Machine-learning estimates for known or invented materials (not first-principles results):

formula & symmetry & case & method & remark & result \\
\hline
amorphous Zr66Nb10Si14B10 & - & - & ML-DFT (r2SCAN) & a learned potential made the glass; the modulus is about 15% above a fully relaxed glass's & Young's modulus 103 GPa \\
YAg7Ga5 & Pmmm & - & ML-DFT (r2SCAN) & - & bulk modulus 94 GPa \\
(11-1) K2TlGaI4 surface & P2/m & - & ML-r2SCAN+rVV10 & - & ionization potential 5.35 eV \\
(100) SrY7PuCl20 surface & Pna21 & - & ML-r2SCAN+U+rVV10 & - & surface energy 0.37 J/m² \\
HfN (100) contact to single-layer SnS2 & - & - & ML-r2SCAN+rVV10 with HSE06 band edges & this method failed a lab check & electron barrier 0.20 eV \\
YbRuAs & Pnma & - & ML-DFT (r2SCAN) & - & plasma frequency 2.15 eV \\
TaPdNi2 & P1 & - & ML-DFT (r2SCAN) & - & formation energy -0.32 eV per atom \\
KGaP2 & P21 & temperature: 300 & ML-DFT (r2SCAN) & - & mean lattice thermal conductivity with one isotope of each element at 300 K by the Boltzmann equation in r2SCAN 2.51 W/(m K) \\
amorphous BSiCaOx (B:Si:Ca = 49:27:24) & - & - & ML-r2SCAN+rVV10 & a learned potential made the glass & density 2.42 g/cm³ \\
amorphous Ba–As–Se (29 at.% Ba, 46 at.% As and 25 at.% Se) & - & - & ML-r2SCAN+rVV10 & a learned potential made the glass & density 4.98 g/cm³ \\
P-3m1 MgBr2(0001) on Pm-3m CsPbF3(100), fit 3 & - & - & ML-r2SCAN+rVV10 with HSE06 band edges & - & valence offset (film less substrate) -3.40 eV \\
CaCuGe4 & Pbcn & - & ML-DFT (r2SCAN) & - & plasma frequency 3.86 eV \\